Q: What does ML-DFT (PBEsol) give for PbLa4Ti4O15 in P-3c1 (remark: without LO-TO splitting)?
A: The highest zone-center phonon frequency is 761 cm⁻¹.

Q: What does ML-r2SCAN meta-GGA give for Ta5GeSi2 in I4/mcm?
A: The formation energy is -0.63 eV per atom.

Q: What does ML-r2SCAN meta-GGA give for Ag2Pd14Te9 in I4/m?
A: The bulk modulus is 101 GPa.

Q: What does ML-r2SCAN meta-GGA give for Ti2Ga on GaAs(110)?
A: The interface energy is 0.53 J/m².

Task: estimate the ML-r2SCAN meta-GGA result for a single cobalt impurity atom in body-centered cubic V.
Answer: heat of solution from its element -0.39 eV

Q: What does ML-HSE06 hybrid DFT give for oxygen-site nitrogen in CaP2O6 in Cc (remark: further charges may be stable)?
A: The transition level above valence band (0/-1) is 2.46 eV.

Task: estimate the ML-r2SCAN+U result for YCr2SbO8 in P21.
Answer: bulk modulus 179 GPa

Q: What does ML-r2SCAN meta-GGA give for Pt3In in Pm-3m?
A: The bulk modulus is 217 GPa.